These calculated values have been blurred a little, so none is exact

approximate HSE06 predicts that a complex of Ta in place of one Sn atom and Zn at a Sn site in rutile SnO2 has a +1/0 level, VBM-referenced of 0.34 eV.
approximate HSE06 gives substitutional nitrogen on the oxygen sublattice next to an yttrium atom occupying a lanthanum site in hexagonal La2O3 (P-3m1) a defect-pair binding energy for N_O(-1) + Y_La(0) → N_O–Y_La(-1) of 0.19 eV.
approximate r2SCAN gives interstitial Co atoms in the +1 charge state in SiC (P63mc) (4H, unpaired electrons: 2) a migration enthalpy (within the (0 0 1) plane) of 2.48 eV.
approximate HSE06 gives a nearest-neighbor pair of O at a N site and a C atom occupying a B site in bulk hexagonal BN a binding energy (positive if they attract) (C_B(0) + O_N(0) → C_B–O_N(0)) of 1.12 eV.
approximate HSE06 predicts that B on Ga's site next to Be on Ga's site in zinc-blende GaAs (F-43m) has a binding energy of the neutral pair of 0.06 eV.
approximate HSE06 gives the F_O-Lu_Hf pair in monoclinic HfO2 a complex binding energy for total charge -1 of 0.77 eV.
approximate HSE06 gives the Be_Ga-Si_Ga pair in β-Ga2O3 a fixed-charge binding energy (q = +1) of -0.23 eV.
approximate HSE06 predicts that P in place of one C atom in diamond has a transition level above valence band (+1/0) of 4.36 eV.
approximate HSE06 predicts that Li on Al's site in w-AlN has a +1/0 transition level relative to the CBM (downward) of 5.69 eV.
approximate r2SCAN gives the +4 state of Hf in interstitial configuration in InGaZnO4 (P2/m) (ordered crystalline) (remark: In r2SCAN a form with the displaced host atom further from the guest, or the host further rearranged, lies up to 0.9 eV below the lowest compact form) a migration enthalpy (along [0 1 0]) of 1.44 eV.
approximate HSE06 gives C on O's site next to Cl on O's site in monoclinic ZrO2 (P21/c) (remark: a level of C_O–Cl_O may be missing) a binding energy (positive if they attract) (between neutral defects) of 2.7 eV.
approximate r2SCAN gives Cu atom at an interstitial site with charge +1 in Si2N2O (orthorhombic) an energy barrier for diffusion (excluding formation) (along [0 0 1]) of 0.02 eV.
approximate HSE06 predicts that Cd at a site normally held by Ga and a vacancy left by a missing P atom on neighbouring sites in zinc-blende GaP (F-43m) has a transition level below conduction band (-1/-2) of 0.54 eV.
approximate HSE06 gives Ga on Hf's site next to Y on Hf's site in HfZrO4 (Pc) (an ordered alloy) (remark: the host may rearrange around Ga_Hf–Y_Hf(+2); the host may rearrange around Ga_Hf(+1); the host may rearrange around Y_Hf(+1)) a reaction energy gain for Ga_Hf(+1) + Y_Hf(+1) → Ga_Hf–Y_Hf(+2) of 1.02 eV.
approximate r2SCAN predicts that Ca interstitial in charge state +2 in zinc-blende InP has a diffusion barrier (in all three dimensions) of 0.93 eV.
approximate HSE06 predicts that substitutional As on the Ge sublattice paired with a N atom occupying an O site in tetragonal GeO2 (remark: As_Ge–N_O(+4) has rearranged away from the named sites; As_Ge–N_O(+4) may not be converged) has a E(+4/+1) − E_VBM of 0.72 eV.
approximate r2SCAN gives H(i) in hcp Ti a migration barrier (in all three dimensions) of 0.63 eV.
approximate HSE06 gives a N atom occupying a Se site next to a N atom occupying a Se site in zinc-blende ZnSe (F-43m) a binding energy associated with N_Se(-1) + N_Se(-1) + 5 h⁺ → N_Se–N_Se(+3) of 3.78 eV.
approximate HSE06 predicts that the Cl_S-V_W complex in tungstenite (WS2) (P63/mmc) has a binding energy of the pair in charge state -1 of 2.54 eV.
approximate HSE06 predicts that Al on Y's site next to F on O's site in bixbyite Y2O3 has a binding energy (positive if they attract) (Al_Y(0) + F_O(+1) → Al_Y–F_O(+1)) of 0.71 eV.
approximate HSE06 predicts that the nearest-neighbour pair of the Y-on-Ca substitution and interstitial H in fluorite CaF2 (remark: the host may rearrange around Y_Ca–H_i(-1); the host may rearrange around Y_Ca–H_i(-2)) has a ε(-1/-2) referenced to the valence band edge of 9.05 eV.
approximate r2SCAN predicts that Ar on interstitial sites [0] in YF3 (orthorhombic) (remark: In r2SCAN another form that isn't compact lies up to 0.2 eV below the one that the barrier counts from) has a migration energy (along [0 1 0]) of 0.34 eV.
approximate HSE06 predicts that the Si_Al substitutional defect directly beside an empty La lattice site in rhombohedral LaAlO3 (remark: the host may rearrange around Si_Al–v_La(0)) has a binding energy of the neutral pair of 4.57 eV.
approximate HSE06 predicts that Sc on the Ti site paired with a Ti vacancy in charge state -5 in TiO2 (P42/mnm) (rutile) (remark: The guest and the vacancy have formal charges of one sign, so they may repel, and be kept together only by the definition) has a migration barrier (in all three dimensions) of 1.76 eV.
approximate HSE06 gives Bi replacing a Si atom next to Sn on the Si site in diamond cubic Si (Fd-3m) a binding energy of the neutral pair of 0.09 eV.
approximate HSE06 predicts that Sb on Ge moving with a neighbouring V_Ge carrying total charge -2 in Ge (Fd-3m) (diamond-cubic, unpaired electrons: 1) (remark: At the lowest form or the saddle a carrier is only weakly bound, and spreads over much of the supercell; The program warned of excitonic_instability at the lowest form or on the highest hop, so an electronic state may not be the lowest) has a migration barrier (in all three dimensions) of 0.76 eV.
approximate HSE06 gives oxygen hopping via vacancies in Si3N4 (P63/m) (β-phase, on N's site, paired with a vacancy of N, charge +2) (remark: At the highest saddle the closed shell isn't the lowest electronic state) a migration barrier (along [0 0 1]) of 5.34 eV.
approximate HSE06 predicts that a complex of Zr on the Sc sublattice and F substituting for O at nearest-neighbour separation in C-type Sc2O3 has a ε(+2/+1) referenced to the valence band edge of 4.64 eV.
approximate r2SCAN gives the interstitial Pd atom in charge state 0 in LiTaO3 (R3c) (rhombohedral) (remark: In r2SCAN a form with the displaced host atom further from the guest, or the host further rearranged, lies up to 0.4 eV below the lowest compact form) a migration enthalpy (within the (0 0 1) plane) of 0.06 eV.
approximate HSE06 gives a complex of Mg occupying one Si site and Na at an interstitial site at nearest-neighbour separation in alpha-quartz SiO2 (P3221) a fixed-charge binding energy (q = 0) of 1.83 eV.
approximate HSE06 predicts that a nearest-neighbor pair of a H interstitial and a vacancy on the W site in 2H-WSe2 has a fixed-charge binding energy (q = -1) of 1.92 eV.
approximate HSE06 gives a nearest-neighbor pair of a Zn_Al substitution and calcium at an aluminum site in α-Al2O3 a thermodynamic 0/-1 level above the valence band of 1.36 eV.